ML-r2SCAN+rVV10 predicts that GdYTeSI2 in Pmmn has an effective mass of holes of 0.7 m_0.
ML-r2SCAN+U gives TlSi(GaO3)2 in P-1 an estimated energy gap of 2.2 eV.
ML-r2SCAN+rVV10 predicts that Td-MoTe2/1L GeS has an unrelaxed work of adhesion of 0.3 J/m^2.
ML-r2SCANh predicts that Li2CdGeSe4 in Pmn2_1 has an εs of 8.
ML-r2SCAN with HSE06's shift predicts that amorphous B43Ni43Ge14 oxide (remark: a learned potential made the glass; this method failed a lab check) has an estimated Tauc band gap of 5.0 eV.
ML-r²SCAN gives KTlHgZn2Ge2Te8 in P222 (temperature: 300) an isotopically pure average lattice thermal conductivity at 300 K (r2SCAN, BTE) of 0.3 W/(m K).
ML-BEEF-vdW, on RPBE's structures gives the (110) surface plane of Sc11Si5 in Pm-3m an adsorption energy ΔE_O calculated with the BEEF-vdW functional of -3.8 eV.
ML-r²SCAN gives a dilute Nb solute in Ti in Pm-3n an E_sol relative to the pure solute element of 0.3 eV.
ML-r²SCAN predicts that ZnSnSiO5 in Pnnm has an electron effective mass of 0.4 m_0.
ML-r2SCAN+rVV10 with HSE06 band edges gives the Sn(100)–baryte-structured BaSO4(100) interface a ΦBn of 3.2 eV.
ML-r2SCAN with HSE06's shift predicts that amorphous Fe83Ti17 oxide (remark: a learned potential made the glass; this method failed a lab check) has an estimated Tauc band gap of 3.9 eV.
an ML model of a dielectric-dependent hybrid+SOC gives the β-Ga1.25Al0.75O3/β-Ga0.5Al1.5O3 heterojunction on a (010) β-Al0.25Ga1.75O3 substrate (remark: this method failed a lab check) a conduction band offset of the second layer with respect to the first layer of 0.7 eV.
ML-r²SCAN predicts that a dilute Pd solute in Ta in Im-3m has an E_sol relative to the pure solute element of -0.7 eV.
ML-r2SCAN+U gives Ti9Mn4Ir2C15 in Cmmm an estimated energy gap of 0.0 eV.
ML-r²SCAN predicts that RaPtTeO6 in P312 (remark: without LO-TO splitting) has a highest-frequency Γ mode without LO–TO splitting of 666 cm-1.
ML-r2SCAN with HSE06 band edges gives 3C-SiC(110) with a LaGe overlayer (remark: this method failed a lab check) a ΦBn of 0.6 eV.